Figure 3. Structure of Hf4Ti2V3O, whose ML-estimated polycrystalline Poisson's ratio is 0.28.